Compound	Space group	System	Theory	Remark	Result
tetragonal V₄MnLi₅	P4/mmm	-	ML-DFT-r2SCAN	-	shear modulus μ 24.9 GPa
NiInGe	I41/acd	(110) surface	ML-DFT-r2SCAN	-	workfunction 4.42 eV
glassy Sb-Te-Ge (41 at.% Te and 8 at.% Ge, balance Sb)	-	-	ML-r²SCAN+rVV10	a learned potential made the glass	material density 5.93 g/cc
hexagonal Si₂BO₄N	P6₃/m	-	ML-r²SCAN+rVV10	-	hole effective mass m_h* 4.2 m_e
monoclinic TaSbS₂O₃	Cc	-	ML-DFT-HSE06	-	electronic dielectric constant 5.84
HgAl2P2S	Cmc21	-	ML-DFT-HSE06	-	estimated bandgap 2.60 eV
Cs2Pb5B4Se12	P1	-	ML-r²SCAN+rVV10	-	shear modulus μ 8.8 GPa
junction between NaTaₓNb₁₋ₓO₃ (x = 0.25) and KNbO₃, pseudomorphic on SrSnO₃(001)	-	-	an ML model of a dielectric-dependent hybrid with spin–orbit coupling	this method failed a lab check	ΔE_v (NaTa₀.₂₅Nb₀.₇₅O₃ relative to KNbO₃) -0.02 eV
tetragonal Al₄ZnLaTi₂	P4/mmm	-	ML-DFT-PBEsol	-	shear modulus μ 56 GPa
Al₂O₃–largely disordered PtTi interface	-	-	ML-DFT-r2SCAN	a learned potential made the glass; this method failed a lab check	effective metal work function 4.03 eV
glassy hafnium titanium strontium oxide (Hf₀.₆₉Ti₀.₁₇Sr₀.₁₄O₁.₈₆)	-	-	ML-r²SCAN+rVV10	a learned potential made the glass	formation energy per atom -3.64 eV atom⁻¹
glassy yttrium silicon phosphorus lithium oxide (Y₀.₈₂Si₀.₀₈P₀.₀₆Li₀.₀₄O₁.₅₆)	-	-	ML-r²SCAN+rVV10	a learned potential made the glass	Young's modulus 106 GPa
monoclinic ScCaS₂Br	C2/m	-	ML-r²SCAN+rVV10	-	E_form -2.27 eV atom⁻¹
monoclinic Cd₂SiP₄O₁₄	C2/c	(001) surface, from the bulk band edges	ML-DFT-HSE06	-	ionization energy 9.31 eV
SrV4Cu6Au3F36	Amm2	-	ML-r²SCAN+U	-	estimated bandgap 0.05 eV
glassy S-Sb-Si (29 at.% Sb and 13 at.% Si, balance S)	-	-	ML-r²SCAN+rVV10	a learned potential made the glass	formation energy per atom -0.36 eV atom⁻¹
two-layer CrF₃	-	-	ML-r²SCAN+rVV10	this method failed a lab check	work of adhesion (W_ad) 0.331 J m⁻²
triclinic OsTi₄La₇O₂₁	P1̄	-	ML-r²SCAN+U and HSE06	-	static dielectric constant κ 43.2
orthorhombic W₄V₁₀Ca₆O₄₃	P2₁2₁2	-	ML-DFT-HSE06	-	electronic dielectric constant 3.44
MgS0.9375Se0.0625/ZnSe0.875Te0.125 on In0.1875Al0.8125As(001)	-	-	ML-HSE06 with spin–orbit coupling	this method failed a lab check	ΔE_c (ZnSe₀.₈₇₅Te₀.₁₂₅ relative to MgS₀.₉₃₇₅Se₀.₀₆₂₅) -0.57 eV
TiGa₃ contact to SiGe(110)	-	-	ML-r²SCAN with HSE06 band edges	this method failed a lab check	n-SBH 0.63 eV
CdSnAsP	P312	-	ML-DFT-r2SCAN	-	E_form -0.10 eV atom⁻¹
monoclinic C₅H₅NS	P2₁/c	-	ML-r²SCAN+rVV10	-	shear modulus μ 5.4 GPa
monoclinic AlLiTeSe	P2₁/m	-	ML-r²SCAN and r²SCAN+rVV10	-	static dielectric constant κ 7.3
monoclinic Cs₁₂Y₂SiBi₈Te₂₃	Pm	-	ML-DFT-HSE06	-	estimated bandgap 1.33 eV
glassy AlHfON (21.1 at.% Al, 18 at.% Hf, 47.5 at.% O and 13.4 at.% N)	-	-	ML-r²SCAN+rVV10	a learned potential made the glass	formation energy per atom -2.99 eV atom⁻¹
monoclinic AlS	C2/m	-	ML-DFT-HSE06	-	estimated bandgap 2.47 eV
tetragonal TiHfN₂	I4₁/amd	pair of Hf_Ti and Ti_Hf antisite defects, charge: 0	ML-DFT-r2SCAN	-	formation energy of a pair of neighbouring anti-site defects -0.14 eV
pseudobrookite TiGa₂O₅	-	(011) surface, from the bulk band edges	ML-DFT-r2SCAN	-	ionization energy 7.24 eV
MoPt4Cu	C2/m	(20-1) surface	ML-DFT-r2SCAN	-	specific surface energy 1.92 J m⁻²
orthorhombic CaP₂O₆	Amm2	-	ML-DFT-HSE06	-	electronic dielectric constant 2.38
tetragonal Ag₄Mg₃	I4/mmm	Va_Mg×, Mg-rich conditions	ML-DFT-r2SCAN	-	energy of formation 1.24 eV